Compound; Space group; Theory; Valence spin splitting coefficient α [eV Å]
Ag4 B4 O12 Ti1 Zr1; R3; ML-r²SCAN with spin–orbit coupling; 0.182
F26 Sr6 Zn7; C2/m; ML-r²SCAN with spin–orbit coupling; 0.000
F5 Na1 O1 Rb2 Ti1; I4mm; ML-r²SCAN with spin–orbit coupling; 0.048
Ca3 N4 W1; P2/c; ML-r²SCAN with spin–orbit coupling; 0.000
As2 F2 Ge1 H20 O2 S12; C2/c; ML-r²SCAN with spin–orbit coupling; 0.000
Cs2 Pa1 S6 Sc2; C2/m; ML-r²SCAN with spin–orbit coupling; 0.000
CuTaN2; R-3m; ML-r²SCAN with spin–orbit coupling; 0.000
Y2HfO5; C2/c; ML-r²SCAN with spin–orbit coupling; 0.000
Br4 I2 Rb2 Sn1; I4/m; ML-r²SCAN with spin–orbit coupling; 0.000
Ti4SnO10; P-421m; ML-r²SCAN with spin–orbit coupling; 0.016
Lu1 O6 Sb1 Ti1; P-31c; ML-r²SCAN with spin–orbit coupling; 0.000
F6 Li1 Na1 Pb2; R-3; ML-r²SCAN with spin–orbit coupling; 0.000
Bi4 Fe3 Ga3 La6 O24; Ia-3d; ML-r²SCAN with spin–orbit coupling; 0.000
Ca2 Li3 N4 Nb1; Pnnm; ML-r²SCAN with spin–orbit coupling; 0.000
F1 H2 O2 Rb1; P-421m; ML-r²SCAN with spin–orbit coupling; 0.052
C2 I1 K1 N2 S1; Cmcm; ML-r²SCAN with spin–orbit coupling; 0.000